Machine-learning estimates, not calculations

surrogate r2SCAN+rVV10 gives a cubic MgPd(100)/W(100) [Pm-3n] stack a work of separation of 4.3 J/m².